These calculated values have been blurred a little, so none is exact

At the approximate hybrid DFT (HSE06) level, P on Ge's site next to a vacancy of Ge in diamond-cubic Ge (Fd-3m) shows a pairing energy (energy released on pairing) for P_Ge⁺¹ + V_Ge⁻⁴ ⇌ (P_Ge-V_Ge)⁻³ of 1.72 eV. At the approximate hybrid DFT (HSE06) level, W on Hf's site next to interstitial O in HfZrO4 (Pc) (an ordered alloy) shows a pairing energy (energy released on pairing) for neutral defects of 2.78 eV. According to approximate hybrid DFT (HSE06), a defect pair of N substituting for O and Zn substituting for Sn in rutile stannic oxide has a pairing energy (energy released on pairing) for neutral defects of 2.41 eV. According to approximate hybrid DFT (HSE06), a defect pair of S substituting for O and a F interstitial in monoclinic hafnium dioxide (remark: S_O–F_i(+5) can rearrange into a lower defect; the host may rearrange around S_O–F_i(+5); S_O–F_i(+5) may not be converged; S_O–F_i can rearrange into a lower defect; the host may rearrange around S_O(+6); S_O(+6) may not be converged; F_i can rearrange into a lower defect) has a pairing energy (energy released on pairing) for S_O⁺⁶ + Fᵢ⁻¹ ⇌ (S_O-Fᵢ)⁺⁵ of 2.47 eV. According to approximate hybrid DFT (HSE06), a defect pair of B substituting for Ge and a H interstitial in zinc-blende SiGe (ordered alloy) has a pairing energy (energy released on pairing) for n-type limit, EF = Ec of 0.33 eV. At the approximate hybrid DFT (HSE06) level, a defect pair of Mn substituting for Ga and a H interstitial in wurtzite gallium(III) nitride (P6₃mc) shows a pairing energy (energy released on pairing) for Mn_Ga⁰ + Hᵢ⁺¹ ⇌ (Mn_Ga-Hᵢ)⁺¹ of 0.74 eV. According to approximate hybrid DFT (HSE06), a defect pair of Mg substituting for Si and S substituting for O in α-quartz silicon dioxide (P3₂21) has a pairing energy (energy released on pairing) for Mg_Si⁻² + S_O⁰ ⇌ (Mg_Si-S_O)⁻² of 0.81 eV. According to approximate hybrid DFT (HSE06), a vacancy of Ga next to interstitial Li in zinc-blende GaAs (F-43m) (remark: the atom fills the vacancy; v_Ga can rearrange into a lower defect) has a pairing energy (energy released on pairing) for EF = Ev + Eg/2 of 2.19 eV. At the approximate hybrid DFT (HSE06) level, a defect pair of Ga substituting for Al and Ti substituting for Al in wurtzite aluminum nitride (P6₃mc) shows a pairing energy (energy released on pairing) for neutral defects of -0.46 eV. According to approximate hybrid DFT (HSE06), C on P's site next to Sn on In's site in zinc-blende InP (F-43m) has a pairing energy (energy released on pairing) for neutral defects of 1.52 eV. At the approximate hybrid DFT (HSE06) level, Mg on Sc's site next to a vacancy of O in cubic Sc2O3 (Ia-3) shows a pairing energy (energy released on pairing) for EF = Ev + Eg/2 of 0.98 eV. At the approximate hybrid DFT (HSE06) level, a defect pair of F substituting for O and Nb substituting for Ti in antiferrodistortive strontium titanium oxide (remark: sensitive to the host's soft mode; the perfect host can distort, which the reference lacks) shows a pairing energy (energy released on pairing) for EF = Ev + Eg/2 of -0.19 eV.